Machine-learning estimates, not calculations

Task: estimate the ML-estimated r²SCAN+rVV10 result for the BaPd(010)/CaCN2(01-12) interface (remark: this method failed a lab check: work of separation).
Answer: work per unit area to separate the interface into two free surfaces 0.43 J/m2